{"compound": "orthorhombic Al₃Sn₂Bi₃PtO₁₅", "space_group": "No. 55", "system": "paired Al-on-Pt and Pt-on-Al antisites, charge: 0", "method": "ML-r2SCAN", "antisite pair formation energy (nearby sites) [eV]": 0.68}
{"compound": "hexagonal ruthenium (Ru)", "space_group": "No. 194", "system": "V as a dilute alloying solute", "method": "ML-r2SCAN", "dissolution energy from the elemental solute [eV]": -0.66}
{"compound": "amorphous SiO₂/HfO₂ with a mixed-oxide dipole layer (75% In, 25% Sn)", "method": "ML-r2SCAN", "remark": "a learned potential made the glass; this method failed a lab check; the HfO2 is largely crystalline", "V_th shift [V]": -0.126}
{"compound": "Sc2Nb3GePt6", "space_group": "Cm", "method": "ML-r2SCAN", "ħω_p [eV]": 2.57}
{"compound": "Cu7Ge", "space_group": "Fm-3m", "method": "ML-r2SCAN", "modulus of rigidity [GPa]": 51}
{"compound": "orthorhombic Cu₂ZnSnO₄", "space_group": "No. 60", "method": "ML-r2SCAN", "estimated bandgap [eV]": 0.57}
{"compound": "hexagonal PrRhSn", "space_group": "No. 189", "method": "ML-r²SCAN, from the Fermi surface", "average plasma frequency [eV]": 2.96}
{"compound": "tetragonal V₈Si₃O₁₆", "space_group": "No. 115", "system": "T/K = 300", "method": "ML-r²SCAN+U", "isotopically pure lattice thermal conductivity [W/m-K]": 15.5}